Crystal, Space group, Case, Theory, Heat-capacity-weighted anharmonic phonon linewidth as a percentage of frequency
Cd4TeSeS2, I-42m, at 300 K, ML-r2SCAN+rVV10, 2.08
Ca3AsN, Pm-3m, at 300 K, ML-DFT (r2SCAN), 3.20
Y4MnOS6, P63mc, at 300 K, ML-DFT (r2SCAN), 6.76
monoclinic C2Cl4F2, #12, at 300 K, ML-DFT (r2SCAN), 5.77
monoclinic Ba2LaAg5Te6, #12, at 300 K, ML-DFT (r2SCAN), 6.97
triclinic AgO2Se, #2, at 300 K, ML-r2SCAN+U, 5.12
triclinic MgZrHg3W3Se9, #2, at 300 K, ML-r2SCAN+rVV10, 3.37
orthorhombic Cu2CdSiS4, #31, at 300 K, ML-DFT (r2SCAN), 2.93
monoclinic PtP2S6, #5, at 300 K, ML-r2SCAN+rVV10, 0.65
monoclinic Rb3HoSi2O7, #7, at 300 K, ML-DFT (r2SCAN), 4.61
cubic Fe2TaAl, #225, at 300 K, ML-DFT (r2SCAN), 0.29
KTbSiS4, P21, at 300 K, ML-DFT (r2SCAN), 2.87